Crystal & Symmetry & Functional & Largest phonon DOS gap [1/cm] \\
\hline
Mn4Ni3O7F7 & Imma & ML-r²SCAN+U & 16 \\
C$_{4}$H$_{8}$Tl$_{2}$S$_{8}$ & P-1 & ML-r²SCAN+rVV10 & 1523 \\